Values estimated by a neural network for known or invented materials (not simulated directly):

compound & space group & functional & electrical resistivity times electron MFP [×10⁻¹⁶ Ω m²] \\
\hline
Zr3ZnN & Cmcm & ML-r2SCAN & 16.0 \\